Machine-learning estimates, not calculations

Pnnm Pd2B(010) deposited on Fm-3m strontium sulfide (100); ML-estimated r2SCAN+rVV10 (remark: this method failed a lab check: work of separation); work of separation: 1.07 J/m²
P6/mmm zirconium diboride (11-20) deposited on R-3m copper aluminum oxide (01-12); ML-estimated r2SCAN+rVV10 (remark: this method failed a lab check: work of separation); work of separation: 1.73 J/m²
Fm-3m cesium hexachloroplatinate (110) deposited on Fd-3m gadolinium stannate (110); ML-estimated r2SCAN+rVV10; work of separation: 0.5 J/m²
I4/mmm Ba2SnO4(001) on Pnma LaInO3(001); ML-estimated r2SCAN+rVV10; work of separation: 0.8 J/m²
I4/mmm Y2BiO2(103) deposited on I4/mmm tungsten disilicide (110); ML-estimated r2SCAN+rVV10; work of separation: 1.68 J/m²
Fm-3m calcium(110) deposited on Pnma lanthanum gallate (100); ML-estimated r2SCAN+rVV10 (remark: this method failed a lab check: work of separation); work of separation: 1.78 J/m²
Fm-3m hafnium dodecaboride (111) deposited on Pnma yttrium orthoaluminate (110); ML-estimated r2SCAN+rVV10 (remark: this method failed a lab check: work of separation); work of separation: 2.15 J/m²
R-3m RbSmS2(0001) deposited on Fm-3m calcium selenide (100); ML-estimated r2SCAN+rVV10; work of separation: 0.18 J/m²
P-3m1 tantalum hemicarbide (01-11) deposited on Fm-3m Co2FeAl(110); ML-estimated r2SCAN+rVV10; work of separation: 3.97 J/m²
Fm-3m nickel(100) deposited on Pnma platinum silicide (101); ML-estimated r2SCAN+rVV10; work of separation: 3.71 J/m²
Fd-3m LaPt2(100) deposited on Fm-3m scandium antimonide (100); ML-estimated r2SCAN+rVV10; work of separation: 1.79 J/m²
Fm-3m platinum(100) deposited on Pnma iron carbide (110); ML-estimated r2SCAN+rVV10; work of separation: 4.81 J/m²
I4/mmm TaNi2(001) on P4/mmm Sr2Nb5O9(001); ML-estimated r2SCAN+rVV10; work of separation: 1.78 J/m²
Fm-3m iridium(110) deposited on R-3c nickel carbide (10-14); ML-estimated r2SCAN+rVV10; work of separation: 5.53 J/m²
Fm-3m lanthanum(111) deposited on P-62m Pt2Ge(10-11); ML-estimated r2SCAN+rVV10; work of separation: 3.91 J/m²
Pnma Ir2Si(010) deposited on Fm-3m calcium fluoride (110); ML-estimated r2SCAN+rVV10 (remark: this method failed a lab check: work of separation); work of separation: 0.49 J/m²
Fd-3m HfMo2(110) on Pm-3m TaIr3(100); ML-estimated r2SCAN+rVV10; work of separation: 5.55 J/m²
P63/mmc Lu(0001) on I-42d CuAlTe2(103); ML-estimated r2SCAN+rVV10 (remark: this method failed a lab check: work of separation); work of separation: 2.15 J/m²
I4/mmm titanium trialuminide (101) deposited on P6_3/mmc zirconium(0001); ML-estimated r2SCAN+rVV10; work of separation: 3.33 J/m²
Fm-3m sodium fluoride (100) deposited on P-4m2 HgCdTe2(001) [zincblende (100)]; ML-estimated r2SCAN+rVV10; work of separation: 0.25 J/m²
P6_3mc Ru7B3(10-10) deposited on P-3m1 tantalum hemicarbide (01-11); ML-estimated r2SCAN+rVV10; work of separation: 5.2 J/m²
Pm-3m HoRh(111) deposited on I4/mmm diplatinum silicide (112); ML-estimated r2SCAN+rVV10; work of separation: 3.45 J/m²
P6_3/mmc titanium(0001) deposited on Pca2_1 hafnium oxide (210); ML-estimated r2SCAN+rVV10 (remark: this method failed a lab check: work of separation); work of separation: 2.53 J/m²
Cmc2_1 strontium bismuth tantalate (100) deposited on Cmc2_1 Bi2GeO5(100); ML-estimated r2SCAN+rVV10; work of separation: 2.59 J/m²
P63/mmc CuS(0001) on Fm-3m NdSb(100); ML-estimated r2SCAN+rVV10; work of separation: 1.46 J/m²
R-3m PtCoO2(0001) deposited on P4/mbm Ta3B2(110); ML-estimated r2SCAN+rVV10; work of separation: 7.04 J/m²
P6_3mc cadmium bromide (0001) deposited on P6_3mc indium nitride (10-10); ML-estimated r2SCAN+rVV10; work of separation: 0.35 J/m²
P6_3/m praseodymium bromide (11-20) deposited on Pbcn aluminum tantalate (010); ML-estimated r2SCAN+rVV10; work of separation: 0.27 J/m²
P6/mmm ytterbium disilicide (10-11) deposited on I4/mmm hafnium dihydride (101); ML-estimated r2SCAN+rVV10; work of separation: 1.79 J/m²
Cmcm CaAg(111) deposited on I4/mmm VNi3(001); ML-estimated r2SCAN+rVV10; work of separation: 2.63 J/m²
Fm-3m Li2S(110) on P63/mmc BN(0001); ML-estimated r2SCAN+rVV10; work of separation: 0.23 J/m²
P6_3/mmc vanadium aluminum carbide (10-10) deposited on F-43m cadmium telluride (110); ML-estimated r2SCAN+rVV10 (remark: this method failed a lab check: work of separation); work of separation: 0.68 J/m²